Approximate values from a learned model for real and hypothetical materials (not first-principles results)

ML-r2SCAN+rVV10 run on Si(110) grown on AlGaN2(010) [wurtzite (10-10)] (remark: this method failed a lab check) finished: work of separation (WoS) = 2.73 J/m2
ML-DFT-r2SCAN run on Fe2Co3Ga in P-3m1, trigonal finished: intraband plasma frequency = 5.43 eV
ML-DFT-r2SCAN run on Ti5Ni8Ga3 in Pm-3m finished: formation enthalpy = -0.48 eV atom⁻¹
ML-DFT-r2SCAN run on SmRuO4 in P2_1/c, monoclinic, temperature: 300 finished: direction-averaged phonon thermal conductivity of the isotopically pure crystal at room temperature from the Boltzmann transport equation with r2SCAN = 3.5 W/(m·K)
ML-r2SCAN+rVV10 run on a-Ge6Sb36Se58 (remark: a learned potential made the glass) finished: density (d) = 5.10 g/cc
ML-DFT-r2SCAN run on ZrPd3–GaN(10-10) interface finished: interfacial energy σ = 1.34 J/m2
ML-r2SCAN+rVV10 run on glassy Te33.5Na8.4O32N26.2 (remark: a learned potential made the glass) finished: Young's modulus E = 36.9 GPa
ML-DFT-PBEsol run on Ni2Al3 in P4/nmm, tetragonal, (111) surface finished: electron work function = 4.44 eV
ML-r2SCAN+rVV10 run on RbBaPS4 in P2_1, monoclinic finished: bulk modulus K = 22.6 GPa
ML-r2SCAN+rVV10 run on amorphous Ni92Ti8 oxide (remark: a learned potential made the glass) finished: density (d) = 5.59 g/cc
ML-r2SCAN+rVV10 run on KNaSe in P4/nmm, tetragonal (remark: without LO-TO splitting) finished: ω_max(Γ) = 198 cm⁻¹
ML-HSE06 + spin-orbit coupling run on Al0.125Ga0.875Sb/Al0.875Ga0.125As0.125Sb0.875 on InAs(001) (remark: this method failed a lab check) finished: VBM of the first layer relative to the second layer = 0.42 eV